Learned estimates of DFT results for materials that may not exist (not first-principles results):

Calculations on Ca(111) on top of BaWO4(001) with ML-r²SCAN+rVV10 with HSE06 band edges yield an electron barrier of 0.89 eV.
Calculations on Pb(001) on top of Y2SiO5(−111) with ML-r²SCAN+rVV10 with HSE06 band edges yield an electron barrier of 2.97 eV.
Calculations on Sb(0001) on top of YF3(010) with ML-r²SCAN+rVV10 with HSE06 band edges yield an electron barrier of 3.97 eV.
Calculations on Cu3Au(111) on Ti-ended CaTiO3(010) (orthorhombic perovskite structure) with ML-r²SCAN+rVV10 with HSE06 band edges yield an electron barrier of 0.48 eV.
Calculations on Ba(110) on AlF3(11−20) (rhombohedral trifluoride structure) with ML-r²SCAN+rVV10 with HSE06 band edges yield an electron barrier of 1.73 eV.
Calculations on Rh(001) on top of WO3(001) with ML-r²SCAN+rVV10 with HSE06 band edges yield an electron barrier of 0.27 eV.
Calculations on Mo(110) on LiF(001) (rock salt structure) with ML-r²SCAN+rVV10 with HSE06 band edges yield an electron barrier of 5.89 eV.
With ML-r²SCAN+rVV10 with HSE06 band edges, we obtain for Ru(0001) on top of LiGaO2(010) an electron barrier of 1.63 eV.